Surrogate-model predictions

* ferroelectric orthorhombic HfO2, Y-on-Hf substitution next to W occupying one Hf site: ML-HSE06 (remark: shallow levels aren't counted) transition level above valence band (0/-1) 3.68 eV